Surrogate-model predictions

Compound	Theory	W_sep [J/m²]
film of tin(101) on V₂GaC(0001)	ML-r²SCAN+rVV10	3.3